Machine-learning estimates, not calculations

Formula	Method	Remark	Work of separation W_sep [J m⁻²]
P-42_1c Pd4S(001) on top of Fm-3m ZrC(100)	ML-predicted r²SCAN+rVV10	-	3.14
P4_2/mnm ZnSb2O6(100) on top of Fm-3m Ba2MgWO6(100)	ML-predicted r²SCAN+rVV10	-	0.89
Fm-3m YH2(110) on top of Pm-3m TbMg(110)	ML-predicted r²SCAN+rVV10	-	1.81
Pbam Ca2SnO4(010) on I4/mmm Bi2O2Se(101)	ML-predicted r²SCAN+rVV10	-	0.86
Im-3m Ta(110) on top of Pm-3n V3Sn(100)	ML-predicted r²SCAN+rVV10	-	4.19
P-3m1 Ni2In3(01-11) on top of Pm-3m RuAl(100)	ML-predicted r²SCAN+rVV10	-	4.16
P42/mnm MoO2(101) on Fm-3m Co2MnSi(110)	ML-predicted r²SCAN+rVV10	-	2.1
Ibam SiS2(010) on top of Fm-3m Cs2TeBr6(111)	ML-predicted r²SCAN+rVV10	-	0.16
P-6m2 LiPd(0001) on top of P6_3/mmc MoSe2(0001)	ML-predicted r²SCAN+rVV10	this method failed a lab check: work of separation	1.4
Pm-3m YbHg(110) on top of P4/nmm BaHI(001)	ML-predicted r²SCAN+rVV10	this method failed a lab check: work of separation	0.43
Fd-3m LaRu2(100) on top of Pnnm CrB4(101)	ML-predicted r²SCAN+rVV10	-	3.76
Pm-3m TbMg(111) on top of I4/mcm Ir3Si(101)	ML-predicted r²SCAN+rVV10	-	4.12
P6_3/mcm Ti5Si3(0001) on top of P6_3/mmc Dy(0001)	ML-predicted r²SCAN+rVV10	-	2.98
Fm-3m Ca(111) on top of Pnma HfSi(210)	ML-predicted r²SCAN+rVV10	-	1.65
I4/mmm HfH2(101) on top of P2_1/c NdSe2(100)	ML-predicted r²SCAN+rVV10	this method failed a lab check: work of separation	1.23
Fd-3m Pd13Te3(100) on top of F-43m DyNiSb(100)	ML-predicted r²SCAN+rVV10	this method failed a lab check: work of separation	2.85
Fm-3m Rh(111) on Fm-3m K2SnCl6(111)	ML-predicted r²SCAN+rVV10	this method failed a lab check: work of separation	0.78
Imma MgB7(011) on top of I4/mmm Ba2PbO4(110)	ML-predicted r²SCAN+rVV10	-	2.87
Fm-3m Co(110) on top of Imma Zn2SnO4(010) [spinel (110)]	ML-predicted r²SCAN+rVV10	this method failed a lab check: work of separation	2.66
P4/mmm BaNb4O6(001) on top of Pm-3m YMg(100)	ML-predicted r²SCAN+rVV10	-	2.43
Pm-3m Ti3InN(100) on top of P4/nmm LaOF(100)	ML-predicted r²SCAN+rVV10	this method failed a lab check: work of separation	1.27
I4/mcm Ir3Si(110) on top of P6_3/mmc Mg(0001)	ML-predicted r²SCAN+rVV10	-	4.11
R-3m CdCl2(0001) on P42/mnm ZnF2(110)	ML-predicted r²SCAN+rVV10	-	0.21
Sn(100) on IrO2(110) (rutile structure)	ML-predicted r²SCAN+rVV10	this method has passed no lab check, and failed one on pairs that react	2.16